Machine-learning estimates, not calculations

Task: estimate the ML-estimated HSE06 result for mobile interstitial P with charge +3 in SiC in F-43m (3C).
Answer: diffusion barrier 2.45 eV

Task: estimate the estimated HSE06 result for a Li_In substitution paired with P substituting for In in zinc-blende InP in F-43m (remark: shallow levels aren't counted).
Answer: +1/0 level relative to the VBM 0.04 eV

Q: What does ML-HSE06 give for a Fe_Ga substitution paired with an O_i interstitial in CuAu-I ordered InGaAs2 (an ordered alloy)?
A: The pair binding energy for a Fermi level at the conduction band's bottom is 0.12 eV.

Task: estimate the ML-predicted HSE06 result for the Si_Al-Si_O complex in α-Al2O3 (remark: shallow levels aren't counted).
Answer: 0/-1 level relative to the VBM 4.66 eV